These notes report only estimates from a machine-learned model of what the named methods would give, not calculations or measurements. Some random noise has been added.

The ML-r2SCAN number for the relaxed film-substrate work of separation of Ga(010) on rutile-type MgF2(100) with 8.9 atoms/nm² of B between them (remark: not checked against measurements) is about 0.23 J/m².
The value we adopt for the ML-r2SCAN+rVV10 relaxed separation work of Cu(001)/rock salt-type TaN(001) with O at a dose of 4.2e14 cm^-2 between film and substrate (remark: this method has passed no lab check, and failed one on pairs that react) is 1.6 J/m².
In the ML-HSE06 description of the Bi_Ga substitutional defect paired with a single Li atom replacing Ga at nearest-neighbour distance in wurtzite GaN, the defect binding energy (pair and separate parts all uncharged, positive means bound) is about 3.7 eV.
With the ML-r2SCAN+rVV10 functional, the relaxed separation energy per unit area for Rh(111) bonded to orthorhombic perovskite-type LaScO3(001) with a sheet density of 9.7e14 S atoms per cm² in between (remark: this method failed a lab check: a work of adhesion's change between two substrates) works out to 0.5 J/m2.
Next is Pd(001)/PtCoO2(11-20) (delafossite structure) with Mg at 0.73 monolayer coverage between film and substrate (remark: not checked against measurements), where ML-r2SCAN puts the relaxed work of separation at about 2.45 J/m2.
The short answer is that the ML-r2SCAN dopant segregation energy for Be on the Si sublattice at an interface site in the Ru/Si(110) stack (remark: an idealized interface) is about -2.5 eV.
Applied to Pt at an interstitial site at an interface site in the Pt/Si(001) stack (remark: an idealized interface), ML-r2SCAN gives the segregation energy (negative when the best interface site is more stable than a site inside the semiconductor) as -1.9 eV.
Modelling RuAl(110) deposited over Cl at an areal density of 2.8 nm^-2 on ReB2(10-10) (rhenium diboride structure) (remark: not checked against measurements) with ML-r2SCAN, one finds that the relaxed work of separation is about 1.4 J/m².
For reference, the ML-r2SCAN interface segregation energy (referenced to the dopant inside the semiconductor, negative if the best interface site attracts it) for P occupying one Ge site at the buried interface of TiSi2-covered Ge(001) (remark: an idealized interface) is about -1.2 eV.
The ML-r2SCAN number for the segregation energy (minimum dopant energy over interface sites minus its energy within the semiconductor) of the Mn interstitial at the interface between Er5Si3 and SiGe(001) (remark: an idealized interface) is -2.5 eV.
The ML-r2SCAN data give the segregation energy per atom (most stable interface position minus a position inside the semiconductor) for an extra Au atom between lattice sites at the interface that Si(001) forms with amorphous Sc0.9Hf0.1O1.55 (remark: an idealized interface; a learned potential made the glass) as -2.1 eV.
In the ML-HSE06 description of the 1NN complex of an extra W atom between lattice sites with one La atom in place of a host Ce atom in CeO2 (Fm-3m) (remark: all defects neutral), the defect-pair binding energy is 0.54 eV.
